formula	space group	system	theory	remark	result
Pt3C2	R-3c	-	ML-r²SCAN	-	formation energy per atom 0.25 eV per atom
Bi₃TeS₂	P-3m1	-	ML-r2SCAN+D4	-	formation energy per atom -0.28 eV per atom
amorphous Zr45Y31Ti24	-	-	ML-r²SCAN	a learned potential made the glass	ρ 5.37 g/cc
HgRb₂Te	C2/m	neutral point defect Va_Te, Te-rich regime	ML-r2SCAN+rVV10	-	defect formation energy 3.16 eV
bilayer InSiTe3	-	-	ML-r2SCAN+rVV10	this method failed a lab check	interlayer separation energy 0.260 J m-2
AgPd₂H	Cmcm	(112) facet	ML-r²SCAN	-	WF 4.89 eV
Fm-3m Co(100) on I4/mmm Sr2TiO4(001)	-	-	ML-r2SCAN+rVV10 with HSE06 band edges	this method failed a lab check	Schottky barrier to the conduction band 0.26 eV
melt-quenched amorphous Ga₀.₆₃Ge₀.₃₇O₁.₆₉	-	-	ML-r2SCAN+rVV10	a learned potential made the glass	Young's modulus (Y) 92 GPa
melt-quenched amorphous silicon yttrium magnesium oxynitride (Si₀.₆₆Y₀.₂₁Mg₀.₁₃O₀.₆₃₉N₀.₇₅)	-	-	ML-r2SCAN+rVV10	a learned potential made the glass	per-atom formation energy -2.12 eV per atom
AgNiFeHfO5	Pmn21	-	ML-r2SCAN+U and HSE06	-	ε∞ 4.84
PtS₂ monolayer on an Os (10-10) electrode	-	-	ML-r2SCAN+rVV10	-	energy per unit area to separate the interface into unrelaxed slabs 2.99 J m-2
Cu(001) on BiOCl(001) (matlockite structure)	-	-	ML-r2SCAN+rVV10 with HSE06 band edges	-	Schottky barrier to the conduction band -0.17 eV
Rh₁₅Cu₂In₁₂V₅	P1	-	ML-HSE	-	predicted electronic band gap 0.00 eV
Sn in an hcp Co matrix (T = 600 K)	-	-	ML-r²SCAN	-	ΔG_seg at grain boundaries -0.56 eV
InPd₉Sb₂	P4/mmm	-	ML-r²SCAN	-	bulk elastic modulus 163 GPa
a-Fe₀.₈₄Sb₀.₁₆	-	-	ML-r²SCAN	a learned potential made the glass	per-atom formation energy 0.13 eV per atom